Predictions of a model fitted to DFT for materials that may not exist (not simulated directly)

crystal & symmetry & system & method & remark & result \\
\hline
6H-SiC(0001) contacted by Ti$_{5}$Te$_{4}$ & - & - & ML-r²SCAN with HSE06 band edges & this method failed a lab check & electron barrier 0.6 eV \\
a-Si–As–Te (37 at.% Si, 20 at.% As and 43 at.% Te) & - & - & an ML model of a learned potential & - & density 4.2 g/cm³ \\
rhombohedral NaScO$_{2}$(0001) on rhombohedral Ni$_{3}$C(11$\bar{2}$3) & - & - & ML-r²SCAN+rVV10 & this method failed a lab check & work of separation 0.7 J/m² \\
Cu$_{4}$AlSi & Cmcm & - & ML-r²SCAN & - & plasma frequency 6.3 eV \\
Ta(110) on PbF2(111) (fluorite structure) & - & - & ML-r²SCAN+rVV10 with HSE06 band edges & - & electron barrier 2.3 eV \\
Y2Zr4Zn3N3 & C2/c & (10-1) surface & ML-r²SCAN & - & surface energy 1.6 J/m² \\
BiSc$_{0.5}$Lu$_{0.5}$O$_{3}$/SrZrO$_{3}$, pseudomorphic on LSAT(001) & - & - & an ML model of a dielectric-dependent hybrid+SOC & this method failed a lab check & electron barrier from the first layer into the second 1.0 eV \\
BaCuAg & P$\bar{6}$m2 & - & ML-r²SCAN & - & plasma frequency 4.2 eV \\
MgBi$_{4}$Pd$_{12}$Au & P4mm & - & ML-r²SCAN & - & energy of formation -0.3 eV per atom \\
Pt$_{2}$In$_{2}$Ga & Immm & - & ML-GGA-PBEsol & - & estimated band gap 0.0 eV \\
LaGa0.75Sc0.25O3/KTa0.5Nb0.5O3 on PbHfO3(001) & - & - & an ML model of a dielectric-dependent hybrid+SOC & this method failed a lab check & electron barrier from the first layer into the second -2.8 eV \\
YRhAsO & P4/nmm & - & ML-r²SCAN & - & plasma frequency 3.4 eV \\
CsAgSnTeS$_{2}$ & Cmcm & - & ML-r²SCAN+rVV10 & - & energy of formation -0.6 eV per atom \\
Ho2Si2O7 & P21/c & - & ML-r²SCAN & - & mean linear thermal expansion at 300 K 2 ppm/K \\
F-43m ZnTe(110) on R-3m RbNdSe2(0001) & - & - & ML-r²SCAN+rVV10 & this method failed a lab check & work of separation 0.2 J/m² \\
amorphous Ta40Si34La26 oxide & - & - & ML-r²SCAN & a learned potential made the glass & estimated gap with tail states 4.0 eV \\
MgSc$_{2}$S$_{4}$ & Pbam & - & ML-r²SCAN & - & bulk modulus 81 GPa \\
LaInO$_{3}$ & Pnma & interstitial carbon, at the chemical potential limit most favorable to the defect & ML-r²SCAN with HSE06 band edges & further charges may be stable & formation energy with Fermi level in mid gap 3.1 eV \\
a-Al-Ga-O-N (cation ratio Al:Ga = 52:48, N/(N+O) = 0.29) & - & - & ML-r²SCAN & a learned potential made the glass & formation energy -2.2 eV/atom \\
NiAs-type RhTe(10$\bar{1}$0)/rhombohedral RbDyS$_{2}$(0001) stack & - & - & ML-r²SCAN+rVV10 with HSE06 band edges & this method failed a lab check; 4f levels left out & electron barrier 2.9 eV \\
Sr$_{2}$Y$_{4}$Ga$_{6}$SiAu$_{8}$ & P422 & - & ML-r²SCAN & - & energy of formation -0.8 eV per atom \\
Sr$_{5}$AgZn$_{4}$ & P4/mmm & - & ML-r²SCAN & - & plasma frequency 4.7 eV \\
BaSrNbWO$_{6}$ & F$\bar{4}$3m & - & ML-r²SCAN+U & - & energy of formation -2.9 eV per atom \\
BaCuFeO3 & P3c1 & - & ML-r²SCAN+U & - & estimated band gap 1.8 eV \\